Surrogate-model predictions (not first-principles results).

At the ML-r²SCAN+U level, CrFe24O30Zn5 (#12) shows an E(lowest non-FM order) − E(FM) of -45 meV per magnetic atom. At the ML-r²SCAN level, BeZrP2 (I-42d) shows a vibrational Helmholtz free energy at 1000 K of -249 meV per atom. At the ML-r²SCAN+rVV10 shifted to the HSE06 gap level, C4Cs4N4O9Re6 (#2) shows a direct contribution to the absorption coefficient at 589 nm of 0.0 per μm. According to ML-r²SCAN, Ag2PtSr5 (#12) has a real relative permittivity (n² − k²) at 633 nm of -7.7.